Machine-learning estimates, not calculations

estimated HSE06 run on GaN, nearest-neighbor Al(Ga)–Cl(N) pair finished: binding energy (positive if they attract) (Al_Ga(0) + Cl_N(+2) → Al_Ga–Cl_N(+2)) = 0 eV
surrogate HSE06 run on β-Si₃N₄ (P6₃/m), nearest-neighbor As(N)–Sr(Si) pair finished: binding energy (positive if they attract) (As_N(+1) + Sr_Si(0) → As_N–Sr_Si(+1)) = 2.78 eV
surrogate HSE06 run on ordered Hf₀.₅Zr₀.₅O₂ (Pc), nearest-neighbor As(Hf)–Y(Zr) pair, ordered mixed crystal finished: binding energy (positive if they attract) (Fermi level at the host's own trapped hole's level) = 0.33 eV
ML-predicted HSE06 run on beta-Ga₂O₃, nearest-neighbor Ca(Ga)–v(Ga) pair finished: binding energy (positive if they attract) (Ca_Ga(-1) + v_Ga(-2) → Ca_Ga–v_Ga(-3)) = -0.2 eV
ML-HSE06 run on 4H-SiC, complex of a Ge substitutional on Si and the vanadium interstitial finished: binding energy (positive if they attract) (Fermi level at the valence band's top) = -0.02 eV
ML-HSE06 run on h-BN, nearest-neighbor F(N)–Mn(B) pair finished: binding energy (positive if they attract) (Fermi level at the valence band's top) = -0.17 eV
ML-HSE06 run on diamond cubic Si (Fd-3m), interstitial Cr next to interstitial Cr finished: binding energy (positive if they attract) (between neutral defects) = 0.98 eV
ML-HSE06 run on alpha-quartz SiO₂ (P3₂21), nearest-neighbor Ba(Si)–C(Si) pair finished: binding energy (positive if they attract) (between neutral defects) = 2.09 eV
ML-estimated HSE06 run on zincblende Si₀.₅Ge₀.₅, nearest-neighbor P(Ge)–Cᵢ pair, ordered mixed crystal finished: binding energy (positive if they attract) (P_Ge(+1) + C_i(0) → P_Ge–C_i(+1)) = 0.51 eV
surrogate HSE06 run on C (Fd-3m), Al on C's site next to interstitial F finished: binding energy (positive if they attract) (Fermi level at the conduction band's bottom) = -0.97 eV
ML-predicted HSE06 run on InP, nearest-neighbor B(In)–Fe(In) pair finished: binding energy (positive if they attract) (Fermi level at mid-gap) = -0.02 eV
ML-HSE06 run on cubic Sc₂O₃, nearest-neighbor F(O)–Naᵢ pair finished: binding energy (positive if they attract) (Fermi level at the conduction band's bottom) = 0.51 eV
surrogate HSE06 run on monoclinic HfO₂ (P2₁/c), complex of interstitial O and the vanadium interstitial finished: binding energy (positive if they attract) (Fermi level at the host's own trapped hole's level) = -1.26 eV
estimated HSE06 run on monoclinic ZrO₂, nearest-neighbor Ti(Zr)–Zn(Zr) pair finished: binding energy (positive if they attract) (Ti_Zr(0) + Zn_Zr(+1) → Ti_Zr–Zn_Zr(+1)) = 0.31 eV
estimated HSE06 run on rutile SnO₂ (P4₂/mnm), nearest-neighbor Ga(Sn)–Si(Sn) pair finished: binding energy (positive if they attract) (Ga_Sn(-1) + Si_Sn(0) → Ga_Sn–Si_Sn(-1)) = 0.12 eV
ML-estimated HSE06 run on InGaZnO₄ (P2/m), nearest-neighbor Mg(Zn)–Si(Zn) pair, ordered mixed crystal finished: binding energy (positive if they attract) (Fermi level at the valence band's top) = 0.04 eV
ML-predicted HSE06 run on 2H-WS2 (P63/mmc), Mg on W's site next to O on S's site finished: binding energy (positive if they attract) (Mg_W(-2) + O_S(0) → Mg_W–O_S(-2)) = 0.67 eV
ML-predicted HSE06 run on zinc-blende CdTe (F-43m), S on Te's site next to interstitial F finished: binding energy (positive if they attract) (S_Te(0) + F_i(-1) → S_Te–F_i(-1)) = 0.16 eV
ML-HSE06 run on rutile GeO₂, nearest-neighbor F(O)–Ta(Ge) pair finished: binding energy (positive if they attract) (Fermi level at mid-gap) = -0.44 eV
ML-estimated HSE06 run on MgO (Fm-3m), Li on Mg's site next to interstitial N finished: binding energy (positive if they attract) (Fermi level at the conduction band's bottom) = -0.26 eV
estimated HSE06 run on sinoite (Si₂N₂O), nearest-neighbor Be(Si)–v(N) pair finished: binding energy (positive if they attract) (between neutral defects) = 4.92 eV
ML-predicted HSE06 run on HfSiO4 (I41/amd), Fe on Hf's site next to a vacancy of Hf finished: binding energy (positive if they attract) (Fe_Hf(-1) + v_Hf(-4) → Fe_Hf–v_Hf(-5)) = -1.1 eV
surrogate HSE06 run on Ge, nearest-neighbor Si(Ge)–Mnᵢ pair finished: binding energy (positive if they attract) (between neutral defects) = 0.13 eV
estimated HSE06 run on zinc-blende GaAs (F-43m), Na on Ga's site next to Zn on Ga's site finished: binding energy (positive if they attract) (between neutral defects) = 0.3 eV
estimated HSE06 run on bixbyite In₂O₃ (Ia3̄), nearest-neighbor Mg(In)–Nᵢ pair finished: binding energy (positive if they attract) (Fermi level at mid-gap) = 1.6 eV
ML-predicted HSE06 run on α-Al2O3 (R-3c), Mg on Al's site next to Na on Al's site finished: binding energy (positive if they attract) (Fermi level at the valence band's top) = 0.61 eV
estimated HSE06 run on AlN, nearest-neighbor Al(N)–Ta(Al) pair finished: binding energy (positive if they attract) (Al_N(-2) + Ta_Al(0) → Al_N–Ta_Al(-2)) = 2.03 eV
ML-estimated HSE06 run on ZnO, nearest-neighbor Cu(Zn)–Oᵢ pair finished: binding energy (positive if they attract) (Fermi level at the conduction band's bottom) = 0.49 eV
ML-HSE06 run on 2H-MoS2 (P63/mmc), Hf on Mo's site next to Sc on Mo's site finished: binding energy (positive if they attract) (Hf_Mo(-1) + Sc_Mo(-1) → Hf_Mo–Sc_Mo(-2)) = -0.11 eV
ML-estimated HSE06 run on CuAu-type In₀.₅Ga₀.₅As, nearest-neighbor Clᵢ–Hᵢ pair, ordered mixed crystal finished: binding energy (positive if they attract) (Cl_i(+1) + H_i(+1) → Cl_i–H_i(+2)) = 0.1 eV